ML SnSe supported on Cr(110)
functional: ML-r2SCAN+rVV10
ideal work of separation (unrelaxed): 4.11 J m⁻²

ML h-BN supported on Ir(110)
functional: ML-r2SCAN+rVV10
ideal work of separation (unrelaxed): 1.02 J m⁻²

ML WS2 supported on Td-MoTe2
functional: ML-r2SCAN+rVV10
ideal work of separation (unrelaxed): 0.26 J m⁻²

ML PtS2 supported on Ca2N
functional: ML-r2SCAN+rVV10
ideal work of separation (unrelaxed): 2.19 J m⁻²

ML WSSe (S side down) supported on Rh(111)
functional: ML-r2SCAN+rVV10
ideal work of separation (unrelaxed): 1.43 J m⁻²

ML WSi2N4 supported on Ru(0001)
functional: ML-r2SCAN+rVV10
ideal work of separation (unrelaxed): 0.50 J m⁻²

ML ZrNCl supported on PdTe2
functional: ML-r2SCAN+rVV10
ideal work of separation (unrelaxed): 0.20 J m⁻²

ML SnO supported on RuO2(110)
functional: ML-r2SCAN+rVV10
ideal work of separation (unrelaxed): 1.58 J m⁻²